Learned estimates of DFT results for possibly hypothetical materials

The interchange of one Ga atom and one Fe atom in cubic intermetallic Fe$_{13}$Ga$_3$ in Pm-3m (charge: 0) was studied in ML-DFT (r2SCAN), where its defect formation energy E$_{form}$ of a closely spaced antisite pair equals -0.04 eV.
Within ML-DFT (r2SCAN), the interchange of one Ti atom and one Ni atom in monoclinic calcium nickel titanium oxide Ca$_2$NiTiO$_5$ in P2$_1$/m (charge: 0) is found to have a defect formation energy E$_{form}$ of a closely spaced antisite pair of 0.61 eV.
The interchange of one In atom and one Ta atom in monoclinic indium tantalum oxide InTa$_3$O$_9$ in P2$_1$/m (charge: 0) was studied in ML-DFT (r2SCAN), where its defect formation energy E$_{form}$ of a closely spaced antisite pair equals 1.61 eV.
The interchange of one V atom and one Ta atom in cubic TaTiV$_4$InFe in F-43m (charge: 0) was studied in ML-DFT (r2SCAN), where its defect formation energy E$_{form}$ of a closely spaced antisite pair equals -0.10 eV.
The interchange of one Al atom and one Zr atom in trigonal zirconium aluminum carbide ZrAl$_4$C$_4$ in P-3m1 (charge: 0) was studied in ML-DFT (r2SCAN), where its defect formation energy E$_{form}$ of a closely spaced antisite pair equals 3.07 eV.
Within ML-DFT (r2SCAN), Ir and Zn on each other's sites in IrZn2Sb in P-1 (charge: 0) is found to have a defect formation energy E$_{form}$ of a closely spaced antisite pair of 1.34 eV.
Within ML-DFT (r2SCAN), the interchange of one Al atom and one Zn atom in tetragonal intermetallic AuPdZnAl in P4mm (charge: 0) is found to have a defect formation energy E$_{form}$ of a closely spaced antisite pair of 0.03 eV.
Within ML-DFT (r2SCAN), the interchange of one Ni atom and one Mg atom in orthorhombic intermetallic MgZnNi$_4$ in Cmcm (charge: 0) is found to have a defect formation energy E$_{form}$ of a closely spaced antisite pair of 0.79 eV.
The interchange of one Bi atom and one Ti atom in orthorhombic bismuth titanium oxide Bi$_2$TiO$_5$ in Pnma (charge: 0) was studied in ML-DFT (r2SCAN), where its defect formation energy E$_{form}$ of a closely spaced antisite pair equals 1.84 eV.
Sn and Y on each other's sites in RbYSnSe3 in P21/m (charge: 0) was studied in ML-r2SCAN+rVV10, where its defect formation energy E$_{form}$ of a closely spaced antisite pair equals 1.33 eV.
Within ML-DFT (r2SCAN), the interchange of one Cd atom and one Ru atom in cubic cadmium ruthenium sulfide Cd$_8$RuS$_8$ in Fm-3m (charge: 0) is found to have a defect formation energy E$_{form}$ of a closely spaced antisite pair of 0.96 eV.
The interchange of one Mn atom and one Si atom in higher manganese silicide Mn$_4$Si$_7$ (charge: 0) was studied in ML-DFT (r2SCAN), where its defect formation energy E$_{form}$ of a closely spaced antisite pair equals 3.83 eV.
Within ML-DFT (r2SCAN), the interchange of one Na atom and one In atom in triclinic Na$_3$NbIn$_3$SeS$_6$ in P1 (charge: 0) is found to have a defect formation energy E$_{form}$ of a closely spaced antisite pair of 0.61 eV.
Cu and Y on each other's sites in Y2CuB6 in Pbam (charge: 0) was studied in ML-DFT (r2SCAN), where its defect formation energy E$_{form}$ of a closely spaced antisite pair equals 4.41 eV.
Within ML-r2SCAN+rVV10, the interchange of one V atom and one S atom in tetragonal GeV$_4$S$_8$ in I-4m2 (charge: 0) is found to have a defect formation energy E$_{form}$ of a closely spaced antisite pair of 5.19 eV.
Within ML-DFT (r2SCAN), the interchange of one Cr atom and one Lu atom in tetragonal lutetium chromium silicide LuCr$_2$Si$_2$ in I4/mmm (charge: 0) is found to have a defect formation energy E$_{form}$ of a closely spaced antisite pair of 2.86 eV.
Pm and Tm on each other's sites in Ho4PmTm3Se8 in R-3m (charge: 0) was studied in ML-r2SCAN+rVV10, where its defect formation energy E$_{form}$ of a closely spaced antisite pair equals -0.11 eV.
Within ML-DFT (r2SCAN), the interchange of one In atom and one Sc atom in orthorhombic intermetallic Sc$_2$InAl$_5$ in Amm2 (charge: 0) is found to have a defect formation energy E$_{form}$ of a closely spaced antisite pair of 1.46 eV.
The interchange of one Si atom and one Fe atom in monoclinic Fe$_5$SiN$_6$ in C2 (charge: 0) was studied in ML-DFT (r2SCAN), where its defect formation energy E$_{form}$ of a closely spaced antisite pair equals 0.32 eV.
Within ML-DFT (r2SCAN), the interchange of one Al atom and one Co atom in cubic intermetallic Co$_{20}$Al$_3$Cu$_6$ in Fm-3m (charge: 0) is found to have a defect formation energy E$_{form}$ of a closely spaced antisite pair of -0.16 eV.
The interchange of one Bi atom and one Ag atom in tetragonal intermetallic AgBi in P4/nmm (charge: 0) was studied in ML-r2SCAN+rVV10, where its defect formation energy E$_{form}$ of a closely spaced antisite pair equals 1.09 eV.
Within ML-r2SCAN+rVV10, the interchange of one As atom and one Ti atom in hexagonal Ti$_9$GeAs$_8$ in P-6m2 (charge: 0) is found to have a defect formation energy E$_{form}$ of a closely spaced antisite pair of 5.22 eV.
Within ML-DFT (r2SCAN), the interchange of one Zr atom and one Ir atom in cubic intermetallic CaZrIr$_4$ in F-43m (charge: 0) is found to have a defect formation energy E$_{form}$ of a closely spaced antisite pair of 2.02 eV.
Within ML-DFT (r2SCAN), V and Mo on each other's sites in V5Mo4Cr in P4/mmm (charge: 0) is found to have a defect formation energy E$_{form}$ of a closely spaced antisite pair of -0.10 eV.
Within ML-DFT (r2SCAN), Cu and Mg on each other's sites in CuMgF5 in C2/c (charge: 0) is found to have a defect formation energy E$_{form}$ of a closely spaced antisite pair of 0.85 eV.
Within ML-DFT (r2SCAN), the interchange of one Mg atom and one Ge atom in cubic magnesium germanide Mg$_2$Ge in Fm-3m (charge: 0) is found to have a defect formation energy E$_{form}$ of a closely spaced antisite pair of 4.61 eV.
Ge and Mo on each other's sites in Ge3Mo4N3 in P63/mcm (charge: 0) was studied in ML-DFT (r2SCAN), where its defect formation energy E$_{form}$ of a closely spaced antisite pair equals 3.75 eV.
The interchange of one Ca atom and one In atom in orthorhombic intermetallic Ca$_6$CuIn$_5$ in Cmmm (charge: 0) was studied in ML-DFT (r2SCAN), where its defect formation energy E$_{form}$ of a closely spaced antisite pair equals 1.08 eV.
The interchange of one Y atom and one Fe atom in cubic yttrium iron nitride YFe$_3$N$_4$ in Pm-3m (charge: 0) was studied in ML-DFT (r2SCAN), where its defect formation energy E$_{form}$ of a closely spaced antisite pair equals 0.92 eV.
Within ML-DFT (r2SCAN), the interchange of one Sn atom and one Ni atom in cubic intermetallic Ni$_3$Sn in Pm-3m (charge: 0) is found to have a defect formation energy E$_{form}$ of a closely spaced antisite pair of 2.01 eV.
Within ML-r2SCAN+rVV10, Ag and Ga on each other's sites in AgGaTe2 in I-42d (charge: 0) is found to have a defect formation energy E$_{form}$ of a closely spaced antisite pair of 1.13 eV.
Within ML-r2SCAN+rVV10, the interchange of one Ti atom and one Mo atom in triclinic TiV$_3$Mo$_2$HO$_{16}$ in P-1 (charge: 0) is found to have a defect formation energy E$_{form}$ of a closely spaced antisite pair of 1.24 eV.